Output of a DFT surrogate for materials that may not exist (not simulated directly).

compound & space group & system & functional & remark & result \\
\hline
monoclinic La2Sc4WN8 (001) & C2/m, No. 12 & - & ML-DFT-LDA & - & γ_surf 1.3 J m-2 \\
monoclinic Re5Si (11-1) & C2/m, No. 12 & - & ML-r2SCAN meta-GGA & - & γ_surf 2.9 J m-2 \\
monoclinic CsTa7P2O23 & P2_1/c, No. 14 & - & ML-r2SCAN meta-GGA & - & electron effective mass m* 1.4 m₀ \\
Hf2CS & R3m & - & ML-r2SCAN meta-GGA & - & ΔH_f -1.5 eV/atom \\
monoclinic PtIr2(NH3)10Cl10 & C2/m, No. 12 & - & ML-r2SCAN+rVV10 & - & bulk elastic modulus 20 GPa \\
monoclinic LaY5Te6 & C2/m, No. 12 & - & ML-r2SCAN+rVV10 & - & predicted band gap 0.0 eV \\
CuZn(110) deposited on fluorite-structured SrF2(111) & - & - & ML-r2SCAN+rVV10 & this method failed a lab check & work of separation 0.4 J m-2 \\
tetragonal VAl3 (105) & I4/mmm, No. 139 & - & ML-r2SCAN meta-GGA & - & work function Φ 4.3 eV \\
amorphous Ti34Te35Se31 & - & - & ML-r2SCAN+rVV10 & a learned potential made the glass & ΔE_f -0.7 eV/atom \\
monoclinic CdNbO3F (011) & P2_1/m, No. 11 & from the bulk band edges & ML-HSE06 hybrid DFT & - & ionization potential 8.2 eV \\
Zn(0001) deposited on rock salt-structured TiC(001) & - & - & ML-r2SCAN+rVV10 & this method failed a lab check & work of separation 1.5 J m-2 \\
orthorhombic GaH19C8O4 & Fdd2, No. 43 & - & ML-r2SCAN meta-GGA & without LO-TO splitting & top zone-centre optical mode 3087 1/cm \\